Crystal  Symmetry  System  Method  Remark  Result
V3NO10  P-4m2  -  ML-r2SCAN  -  formation energy -1.76 eV per atom
hexagonal WN (101̄2)/monoclinic As₂Se₃ (010) interface  -  -  ML-r²SCAN+rVV10 with HSE06 band edges  this method failed a lab check  electron barrier 1.37 eV
Os (0001)/TeO₂ (101) interface  -  -  ML-r²SCAN+rVV10 with HSE06 band edges  -  electron barrier 1.97 eV
Ga₀.₇₃Al₀.₂₇Ox glass  -  -  ML-r2SCAN  a learned potential made the glass  static dielectric constant 10.5
hexagonal BFS  #186  -  ML-r²SCAN+rVV10  -  bulk modulus 39.4 GPa
interface of Ba₀.₅Pb₀.₅Zr₀.₂₅Ti₀.₇₅O₃ with LaScO₃ on LaInO₃(001)  -  -  an ML model of a dielectric-dependent hybrid + SOC  this method failed a lab check  electron barrier from the first layer into the second 2.76 eV
tetragonal ordered Mg₀.₂₅Cd₀.₂₅Zn₀.₅Se  #121  hydrogen in an interstitial position (Hᵢ)  an ML model of the study of a defect (r²SCAN+rVV10, against HSE06's band edges)  further charges may be stable  defect's formation energy in mid-gap, under the growth that favours it 1.79 eV
Sb₂Se₂S homobilayer  -  -  ML-r²SCAN+rVV10  this method failed a lab check  work of separation 0.297 J/m²
orthorhombic CePtS₄  #74  temperature: 300  ML-r2SCAN  -  mean lattice thermal conductivity with one isotope of each element at 300 K by the Boltzmann equation in r2SCAN 9.9 W/(m K)
KCr(SO4)2  P-3  -  ML-PBE0  -  formation energy -1.81 eV per atom
amorphous C59H41 at 2.518 g/cm³  -  -  ML-r²SCAN+rVV10  a learned potential made the glass  formation energy 0.28 eV/atom
Na3Al2PbF11  Pna21  -  ML-r2SCAN  -  bulk modulus 57 GPa
α-Mg₃Sb₂ (0001) on top of C15 ZrW₂ (111)  -  -  ML-r²SCAN+rVV10  this method failed a lab check  work of separation 3.00 J/m²
monoclinic BaCa₂O₃  #11  oxygen diffusion via vacancies, ion charge: -2, path: the easiest  ML-HSE06 on a learned potential's paths  -  migration barrier 0.81 eV
rhombohedral NiTiO₃ (0001)/orthorhombic Si₂N₂O (010) interface  -  -  ML-r²SCAN+rVV10 with HSE06 band edges  -  valence offset (film less substrate) -0.67 eV
tetragonal InNbPt₅  #123  -  ML-LDA  -  shear modulus 92 GPa
K3Ga4P6Se3N13  P63/m  -  an ML model of an optimally tuned hybrid with spin-orbit coupling  -  estimated band gap 4.63 eV
interface of SiGe (Ge content 90.625%) with InGaP (In content 62.5%) on Si₀.₇₅Ge₀.₂₅(001)  -  -  ML-HSE06 + SOC  this method failed a lab check  hole barrier from the first layer into the second 0.85 eV
tetragonal Al₂₄MnTi₇  #115  -  ML-r2SCAN  -  plasma frequency 2.73 eV
RbNaTe  I-4  Rb vacancy  ML-r²SCAN+rVV10 with HSE06 band edges  further charges may be stable  transition level above valence band (0/-1) 0.71 eV
TiB in contact with In₂AsP (110)  -  -  ML-r²SCAN with HSE06 band edges  this method failed a lab check  electron barrier -0.11 eV
Ge/In0.1875Ga0.8125As on GaAs(110)  -  -  ML-HSE06 + SOC  this method failed a lab check  hole barrier from the first layer into the second 0.47 eV
Fe3BiO2  I4/mmm  -  ML-r2SCAN  -  plasma frequency 3.18 eV
monolayer HfS2 on Ru(11-20)  -  -  ML-r²SCAN+rVV10 with HSE06 band edges  this method failed a lab check  electron barrier 0.63 eV
orthorhombic DyRh₃Si₅Tb  #20  -  ML-r2SCAN  -  plasma frequency 3.52 eV
monoclinic LiAsO₂ (lithium metaarsenite)  #9  (010) surface  ML-r2SCAN  -  ionization energy 5.83 eV
monoclinic BiLiO₄Zn₂  #7  -  ML-r2SCAN  -  formation energy -1.57 eV per atom
cubic Rh₇Sc  #225  -  ML-PBEsol  -  bulk modulus 254 GPa
interface of GaAsP (P content 18.75%) with AlGaSb (Al content 18.75%) on GaAs(001)  -  -  ML-HSE06 + SOC  this method failed a lab check  hole barrier from the first layer into the second -1.10 eV
In₀.₆₁Sn₀.₃₄Na₀.₀₅O₁.₆₂ glass  -  -  ML-r²SCAN+rVV10  a learned potential made the glass  formation energy -1.78 eV/atom
interface of InGaAs (In content 81.25%) with In₀.₁₈₇₅Al₀.₈₁₂₅As₀.₈₁₂₅Sb₀.₁₈₇₅ on GaAs(001)  -  -  ML-HSE06 + SOC  this method failed a lab check  electron barrier from the first layer into the second 0.70 eV
Rb2Hf3SF12  R-3m  -  ML-HSE06  -  electronic permittivity 2.49